Machine-learning estimates, not calculations

surrogate r2SCAN+rVV10 run on cubic SrHg (100) on top of tetragonal Hf5Te4 (110) finished: work of separation = 1.12 J/m²
surrogate r2SCAN+rVV10 run on rhombohedral CaSnO3 (10-14) on top of hexagonal LaSeF (10-12) finished: work of separation = 1.45 J/m²
surrogate r2SCAN+rVV10 run on lithiophosphate-structured Li3PO4 (010)/Cu3Au (111) interface (remark: this method failed a lab check: a work of adhesion's change between two substrates) finished: work of separation = 0.55 J/m²
surrogate r2SCAN+rVV10 run on Pm-3m NbO(100) on P-62m CaAgP(10-10) (remark: this method failed a lab check: work of separation) finished: work of separation = 2.71 J/m²
surrogate r2SCAN+rVV10 run on wolframite-structured InTaO4 (010)/Ir (001) interface (remark: this method failed a lab check: a work of adhesion's change between two substrates) finished: work of separation = 1.69 J/m²
surrogate r2SCAN+rVV10 run on orthorhombic SrNbO3 (100) on top of orthorhombic Ru5Si3 (110) finished: work of separation = 3.09 J/m²
surrogate r2SCAN+rVV10 run on cubic Ir2P (100) on top of cubic GaP (110) (remark: this method failed a lab check: work of separation) finished: work of separation = 4.17 J/m²
surrogate r2SCAN+rVV10 run on hexagonal Pd2Ge (10-10) on top of cubic Sr3BiN (110) (remark: this method failed a lab check: work of separation) finished: work of separation = 1.46 J/m²
surrogate r2SCAN+rVV10 run on hexagonal WC (10-10) on top of hexagonal YCu5 (10-10) finished: work of separation = 3.81 J/m²
surrogate r2SCAN+rVV10 run on I4/mmm XeF2(101) on Fm-3m KBr(100) finished: work of separation = 0.18 J/m²
surrogate r2SCAN+rVV10 run on hexagonal Ti3AlC2 (0001) on top of orthorhombic SrCaSn (100) (remark: this method failed a lab check: work of separation) finished: work of separation = 1.53 J/m²
surrogate r2SCAN+rVV10 run on cubic Cu3Au (100) on top of cubic PbSe (110) (remark: this method failed a lab check: work of separation) finished: work of separation = 1.42 J/m²